compound & symmetry & system & theory & result \\
\hline
Nb3Na2C (niobium sodium carbide) & P4_132, no. 213 & (210) surface plane & an ML model of the study of adsorption in HSE06 (starting from r2SCAN's structures) & adsorption energy E_ads of OH calculated with the HSE06 hybrid functional -2.17 eV \\
Mg6Si2B2Pd7Pt7 (001) surface & Pm, no. 6 & - & ML-RPBE & hydrogen adsorption energy calculated with the RPBE functional -0.29 eV \\
Ti2Pt2GeSi (110) surface & Pm, no. 6 & - & an ML model of the study of adsorption in HSE06 (starting from r2SCAN+rVV10's structures) & O adsorption energy (HSE06) -1.76 eV \\
FeRh2 & P4/mmm & (110) surface & ML-RPBE & ΔE_HCOO* (RPBE) -1.03 eV \\
PrLa2Te3 (praseodymium lanthanum telluride) & Cmmm, no. 65 & (010) surface plane & ML-RPBE & ΔE_OH* (RPBE) -1.34 eV \\
MnV2O6 & P42/mnm & (100) surface & ML-RPBE & nitrogen adsorption energy calculated with the RPBE functional 2.26 eV \\
Y5B (yttrium boride) & Pmmn, no. 59 & (107) surface plane & ML-RPBE & chlorine adsorption energy calculated with the RPBE functional -3.14 eV \\
Mn-Cu compound MnCu & P4/mmm, no. 123 & (001) surface plane & ML-r²SCAN & r²SCAN ΔE_ads(H) -0.39 eV \\
Zr15V7ZnO25 (zirconium vanadium zinc oxide) & R-3m, no. 166 & (11-23) surface plane & ML-RPBE & hydrogen adsorption energy calculated with the RPBE functional -0.84 eV \\
CsLaSiO4 (001) surface & P2_1/m, no. 11 & - & an ML model of the study of adsorption in HSE06 (starting from r2SCAN's structures) & F adsorption energy (HSE06) 1.79 eV \\
Dy2Ge2Ca & P4/mbm & (201) surface & an ML model of the study of adsorption in HSE06 (starting from r2SCAN's structures) & H adsorption energy (HSE06) -0.98 eV \\
Y15GaSi2Te9C2N10 (110) surface & Pmn2_1, no. 31 & - & ML-RPBE & hydrogen adsorption energy calculated with the RPBE functional -0.54 eV \\
Mg2Pd5Bi & I4/mmm & (211) surface & an ML model of the study of adsorption in HSE06 (starting from r2SCAN's structures) & adsorption energy E_ads of OH calculated with the HSE06 hybrid functional -0.32 eV \\
Cu2Cd & P63/mmc & (10-14) surface & ML-r²SCAN & r²SCAN ΔE_ads(O) 0.43 eV \\
AcAlNpO6 (actinium aluminum neptunium oxide) & P312, no. 149 & (11-22) surface plane & ML-RPBE & hydrogen adsorption energy calculated with the RPBE functional -0.83 eV \\
KLuZnS3 (potassium lutetium zinc sulfide) & R3, no. 146 & (0001) surface plane & ML-r²SCAN & r²SCAN ΔE_ads(O) 1.96 eV \\
Ni8Mo3S12(AsS4) & P-1, no. 2 & (010) surface plane & an ML model of the study of adsorption in HSE06+D4 (starting from r2SCAN's structures) & HSE06+D4 adsorption energy of hydrogen -0.45 eV \\
YCoGe2 (yttrium cobalt germanide) & Cmcm, no. 63 & (131) surface plane & an ML model of the study of adsorption in HSE06 (starting from r2SCAN+rVV10's structures) & H adsorption energy (HSE06) -0.46 eV \\
HfSi2Ge2Te5S3 (001) surface & Pnma, no. 62 & - & an ML model of the study of adsorption in HSE06+D4 (starting from r2SCAN+rVV10's structures) & energy of adsorption of CO from the D4-corrected HSE06 hybrid functional -0.15 eV \\
Mg-Rh-Sn compound Mg2Rh5Sn & Pmmm, no. 47 & (112) surface plane & an ML model of the study of adsorption in HSE06+D4 (starting from r2SCAN's structures) & energy of adsorption of CO from the D4-corrected HSE06 hybrid functional -2.77 eV \\
Ca3SeS2 (010) surface & Immm, no. 71 & - & an ML model of the study of adsorption in HSE06+D4 (starting from r2SCAN's structures) & HSE06+D4 adsorption energy of hydrogen 1.72 eV \\
Y8N5 (yttrium nitride) & P-4m2, no. 115 & (001) surface plane & an ML model of the study of adsorption in HSE06+D4 (starting from r2SCAN's structures) & HSE06+D4 adsorption energy of oxygen -3.64 eV \\
Sc-Pt-Al compound ScPt5Al & P4/mmm, no. 123 & (104) surface plane & ML-r²SCAN & r²SCAN ΔE_ads(H) -0.75 eV \\
V-Fe-Co-Pd compound VFe7Co2Pd & P3m1, no. 156 & (0001) surface plane & ML-RPBE & hydrogen adsorption energy calculated with the RPBE functional -0.32 eV \\
PbSnGe2Se4 (10-2) surface & Pm, no. 6 & - & an ML model of the study of adsorption in HSE06 (starting from r2SCAN's structures) & S adsorption energy (HSE06) 0.49 eV \\
LaWN3 (lanthanum tungsten nitride) & C2/c, no. 15 & (001) surface plane & an ML model of the study of adsorption in HSE06+D4 (starting from r2SCAN's structures) & energy of adsorption of CO from the D4-corrected HSE06 hybrid functional -0.95 eV \\
BaSn3 & C2/m & (001) surface & ML-RPBE & oxygen adsorption energy calculated with the RPBE functional 0.05 eV \\
Nb2Zn4Cu3Si3 & Pm & (10-1) surface & an ML model of the study of adsorption in HSE06+D4 (starting from r2SCAN's structures) & HSE06+D4 adsorption energy of sulfur -2.09 eV \\
NbCl & R-3m & (0001) surface & ML-r²SCAN & r²SCAN adsorption energy of OOH 4.62 eV \\
Ga5Ge2 (gallium germanide) & R3m, no. 160 & (01-15) surface plane & an ML model of the study of adsorption in HSE06+D4 (starting from r2SCAN's structures) & HSE06+D4 adsorption energy of sulfur -0.93 eV \\
CeBeH5 (cerium beryllium hydride) & Imm2, no. 44 & (010) surface plane & an ML model of the study of adsorption in HSE06+D4 (starting from r2SCAN's structures) & energy of adsorption of HCOO from the D4-corrected HSE06 hybrid functional -2.01 eV \\
Mg-Fe compound MgFe3 & Pm-3m, no. 221 & (111) surface plane & an ML model of the study of adsorption in HSE06+D4 (starting from r2SCAN's structures) & energy of adsorption of OH from the D4-corrected HSE06 hybrid functional -1.42 eV \\